Rough figures, taken from calculations and perturbed at random.

Property: dopant energy on the Ge sublattice deep inside Si0.25Ge0.75, relative to the primary interface site; system: substitutional As on Ge or Si sites at the Ge/Si0.25Ge0.75(001) interface (areal density 1.59 × 10¹⁴ cm⁻²) (remark: the alloy is an ordered stand-in); approximate HSE06 value: -0.05 eV.
The table lists the approximate HSE06 complex binding energy (Hf(Ga)^+ + N(O)^- ⇌ (Hf(Ga)–N(O))^0, isolated defects minus complex) for Hf on Ga's site next to N on O's site in beta-Ga2O3 (C2/m) as about 0.42 eV.
For reference, the approximate HSE06 bulk-to-interface segregation energy ΔE_seg (Si0.25Ge0.75 bulk reference) for Cl_i at the Ge/Si0.25Ge0.75(001) heterointerface (areal density 1.59 × 10¹⁴ cm⁻²) (remark: another sort of site lies lower; the alloy is an ordered stand-in) is about -0.02 eV.
The table lists the approximate HSE06 charge-state transition level (0/-) referenced to the VBM for the Zr–Hf complex (Zr(Al)–Hf(Al)) in α-Al2O3 as about 6.6 eV.
For a HfTe2 contact to monolayer MoS2 (remark: this method failed a lab check: a barrier's change between two contacts, against spectra), the ΦBn at the approximate r²SCAN+rVV10 with HSE06 band edges level of theory is 0.78 eV.
Approximate r²SCAN+rVV10 predicts the interface separation energy for Fm-3m SrO(100) on F-43m ZnSe(100) to be about 0.7 J/m^2.
Evaluating the complex binding energy (Al(B)^0 + Vac(B)^- ⇌ (Al(B)–Vac(B))^-, isolated defects minus complex) for the vacancy–Al complex (Vac(B)–Al(B)) in h-BN (P63/mmc) (remark: v_B can rearrange into a lower defect) with approximate r2SCAN gives 1.3 eV.
The entry for the H–Be complex (H(i)–Be(Ga)) in cubic GaAs records the approximate HSE06 complex binding energy (neutral defects, isolated defects minus complex) as 2.09 eV.
For the SrGeO3/Sr0.5Pb0.5GeO3 heterojunction grown on Sr0.5Pb0.5GeO3(001) (remark: this method failed a lab check: barrier for electrons), the conduction band step from SrGeO3 to Sr0.5Pb0.5GeO3 expected from approximate dielectric-dependent hybrid + spin-orbit coupling is about -0.4 eV.
